Estimates, from a fitted model

For each compound: ML-estimated E_g [electronvolts]; ML-estimated formation enthalpy [eV per atom]
F14S0.08Se0.92W2: 3.88, -2.39
Sr0.46Ca0.54FeO2: 1.81, -2.34
CsDyO3Zn: 4.38, -2.63
AlGaSe3: 2.65, -0.99
Tl0.1Rb0.9Cl: 6.16, -2.08
Mo0.94V0.06Te2: 0.76, -0.31
AgK2O4V: 2.84, -1.95
H3NiO5P: 4.79, -1.65
BiNdO8Sb2: 3.18, -2.08
Cs1.9Rb0.1InAgBr6: 2.37, -1.40
In5GeSb3Te [P1]: 0.25, -0.16
Ba3CdP3: 1.08, -1.07
BaNa2S3Sb [P2_1/c]: 2.50, -1.35
Cd0.2In0.5Sb0.8Te0.5: 0.50, -0.24
Li2Ga2GeSe6: 2.61, -0.84
Mn2Nd5O12: 1.93, -3.20